These calculated values have been blurred a little, so none is exact

zinc-blende InP (F-43m), S on the P sublattice as a nearest neighbour of an empty In lattice site
functional: approximate HSE06
remark: S_P–v_In can rearrange into a lower defect
ε(-1/-2) measured down from the conduction band edge: 0.54 eV

bixbyite In2O3 (Ia-3), substitutional C on the O site directly beside the Sn-on-In substitution
functional: approximate HSE06
depth of the +2/0 level below the CBM: 0.19 eV